Machine-learning estimates, not calculations

Crystal & Theory & Remark & Work of separation [J/m²] \\
\hline
hexagonal YGa$_{2}$ (0001) on a rhombohedral AlF$_{3}$ (0001) substrate & estimated r²SCAN+rVV10 & this method failed a lab check: work of separation & 1.64 \\
cubic TiRu (110) on a tetragonal TiAl$_{3}$ (112) substrate & estimated r²SCAN+rVV10 & - & 4.33 \\
orthorhombic NiSb$_{2}$ (101) on an orthorhombic V$_{3}$B$_{4}$ (110) substrate & estimated r²SCAN+rVV10 & - & 2.14 \\
hexagonal Zr$_{5}$Ge$_{3}$ (10$\bar{1}$0) on a tetragonal NbP (001) substrate & estimated r²SCAN+rVV10 & - & 4.23 \\
P63mc GaN(10-10) on P2/c ScNbO4(010) & estimated r²SCAN+rVV10 & - & 1.78 \\
orthorhombic TaIrTe$_{4}$ (001) on a tetragonal Pt$_{2}$Si (112) substrate & estimated r²SCAN+rVV10 & - & 0.92 \\
orthorhombic Ni$_{3}$B (010) on a hexagonal C (0001) substrate & estimated r²SCAN+rVV10 & - & 1.36 \\
monoclinic Cu$_{6}$Sn$_{5}$ (100) on a cubic Ta (110) substrate & estimated r²SCAN+rVV10 & - & 3.15 \\
Pnma Co2Si(100) on Fm-3m SnTe(100) & estimated r²SCAN+rVV10 & this method failed a lab check: work of separation & 2.55 \\
W (110) [Pm$\bar{3}$n] on a cubic Ho$_{2}$O$_{3}$ (110) substrate & estimated r²SCAN+rVV10 & this method failed a lab check: work of separation & 2.54 \\
cubic LaSn$_{3}$ (110) on a cubic Pt (110) substrate & estimated r²SCAN+rVV10 & - & 3.81 \\
P63/mmc Hf(10-10) on Pca21 ZrO2(100) & estimated r²SCAN+rVV10 & this method failed a lab check: work of separation & 2.62 \\
cubic TiRe (100) on a tetragonal MoSi$_{2}$ (001) substrate & estimated r²SCAN+rVV10 & - & 6.5 \\
trigonal GeO$_{2}$ (01$\bar{1}$1) on a cubic Bi$_{4}$Si$_{3}$O$_{12}$ (110) substrate & estimated r²SCAN+rVV10 & - & 1.59 \\
La-terminated La$_{2}$SiO$_{5}$ (010)–La (001) interface & estimated r²SCAN+rVV10 & this method failed a lab check: a work of adhesion's change between two substrates & 1.31 \\
orthorhombic Ta$_{5}$B$_{6}$ (010) on an orthorhombic HfSi (001) substrate & estimated r²SCAN+rVV10 & - & 3.75 \\
tetragonal ZrH$_{2}$ (101) on a cubic PaAs (100) substrate & estimated r²SCAN+rVV10 & - & 1.66 \\
trigonal Ag$_{2}$F (01$\bar{1}$1) on an orthorhombic RuSb$_{2}$ (010) substrate & estimated r²SCAN+rVV10 & this method failed a lab check: work of separation & 1.23 \\
P63/mmc Ru(10-10) on Fm-3m NiSi2(111) & estimated r²SCAN+rVV10 & - & 4.06 \\
cubic FeNi$_{3}$ (110) on a rhombohedral B (01$\bar{1}$2) substrate & estimated r²SCAN+rVV10 & this method failed a lab check: work of separation & 4.41 \\
hexagonal MgB$_{2}$ (0001) on a cubic TiW (111) [bcc (111)] substrate & estimated r²SCAN+rVV10 & - & 6 \\
rhombohedral B$_{6}$O (01$\bar{1}$2) on a tetragonal BaO$_{2}$ (001) substrate & estimated r²SCAN+rVV10 & - & 3.2 \\
orthorhombic W$_{2}$C (101) on a trigonal MgI$_{2}$ (0001) substrate & estimated r²SCAN+rVV10 & this method failed a lab check: work of separation & 0.56 \\
tetragonal CuAu (001) on a hexagonal C (0001) substrate & estimated r²SCAN+rVV10 & - & 0.78 \\